{"compound": "K3LiMo3Se5", "space_group": "P-1", "system": "neutral Se vacancy, Se-rich", "method": "ML-r²SCAN", "E_form [eV]": 3.66}